# Properties predicted by machine learning for known or invented materials

formula & method & remark & elastic modulus [GPa] \\
\hline
melt-quenched amorphous Al₁₂Mo₁₇Ti₆₄W₇ & ML-r2SCAN & a learned potential made the glass; the modulus is about 15% above a fully relaxed glass's & 111 \\
glassy Cu₆₉N₃₁ & ML-r2SCAN & a learned potential made the glass; the modulus is about 15% above a fully relaxed glass's & 61 \\
amorphous Al39Ga32Ti29 oxide & ML-r2SCAN+rVV10 & a learned potential made the glass & 128 \\
amorphous Ca75Ti13Mg7W5 & ML-r2SCAN & a learned potential made the glass; the modulus is about 15% above a fully relaxed glass's & 20 \\
amorphous Fe75Co17Ca8 & ML-r2SCAN & a learned potential made the glass; the modulus is about 15% above a fully relaxed glass's & 114 \\
amorphous Sn73Si15In12 oxide & ML-r2SCAN+rVV10 & a learned potential made the glass & 113 \\
glassy Si–N–H (79 at.% Si, 4 at.% N and 17 at.% H, density 2.388 g/cm³) & ML-r2SCAN+rVV10 & a learned potential made the glass & 111 \\
melt-quenched amorphous Co₅₇Mo₁₄Si₂₉ & ML-r2SCAN & a learned potential made the glass; the modulus is about 15% above a fully relaxed glass's & 189 \\
glassy ZrBOxNy (Zr:B = 95:5, O:N = 84:16) & ML-r2SCAN+rVV10 & a learned potential made the glass & 142 \\
melt-quenched amorphous B₂₅Co₂₇Ga₅Ni₄₃ & ML-r2SCAN & a learned potential made the glass; the modulus is about 15% above a fully relaxed glass's & 153 \\
amorphous Sb69Zn19Sr12 oxide & ML-r2SCAN+rVV10 & a learned potential made the glass & 80 \\
glassy Y₀.₃₆Al₀.₃₃Ti₀.₃₁O₁.₆₅₅ & ML-r2SCAN+rVV10 & a learned potential made the glass & 125 \\